- R3m KNO₃(112̄0)/F4̄3m ZnSe(110) heterojunction: ML-r2SCAN+rVV10 with HSE06 band edges valence offset (film less substrate) -2.88 eV